# Neural-network predictions (not simulated directly)

| Compound | Symmetry | Theory | Estimated E$_{g}$^dir (with SOC) [eV] |
|---|---|---|---|
| orthorhombic C$_{4}$Te$_{3}$Se | Pmmm, no. 47 | ML-r2SCAN+rVV10 | 0.61 |